Estimates, from a fitted model

# ML-estimated elastic constant C11 [gigapascals]; ML-estimated volume per atom [Å³/atom]; ML-estimated formation enthalpy [eV per atom]
Yb0.9Sn0.1, 37.1, 37, -0.26
ordered K0.5Cs0.5Br, 33.4, 40, -2.07
K2Pd3I6Br4, 18.9, 34, -0.72
Mo4.99S0.01AsB2, 437, 12.7, -0.34
PrMgAu2, 114, 22, -0.71
CoNiTa, 330, 12.9, -0.26
PrNi2Si2C, 253, 14.2, -0.60
WCo8, 292, 11.4, 0.00
Sc0.3Ta0.7Al3, 233, 16.4, -0.36
Si0.85Zn0.15, 158, 18.7, 0.00
Cu2Ge3O8, 182, 10.7, -1.61
Zn2Zr7O16, 309, 11.8, -3.46
V5SiC2, 409, 11.1, -0.62
CeSi2Ni10, 256, 12.1, -0.44
CeC, 146, 18.9, -0.47
Na3As0.97P0.03, 47.7, 25, -0.53
Pd0.05Au0.95, 207, 16.8, 0.00
Hf0.25Zr0.75, 147, 23, -0.06
PtAlCu2, 204, 13.1, -0.49
CeCo2In2, 125, 19.7, -0.28
Re0.94W0.06, 595, 14.7, -0.02
Yb3TcO8, 234, 12.2, -2.98
Mg0.98Ba0.02Te, 52, 33, -1.09
Cd3Ce10Sn8, 103, 30, -0.74
Sc2Ti2O7, 361, 11.1, -3.56
Sm3Al6Ni6B8C5, 326, 11.2, -0.52
Zn3Dy2(SiO4)3 [Ia-3d, No. 230], 223, 11.5, -3.01
Sb0.4P0.6, 116, 23, -0.03
FeAl2Se4, 77, 23, -0.89
Ni1.47Fe0.53, 244, 11.2, -0.10
Ti3C, 252, 14.3, -0.56
Fe0.95Mn0.05O2H2, 104, 8.3, -1.22